Calculated results with some random noise added

## monoclinic HfO2, (Sc(Hf) + Nb(Hf)) complex
approximate hybrid DFT (HSE06) results
(1-/2-) level relative to the valence band maximum: 5 eV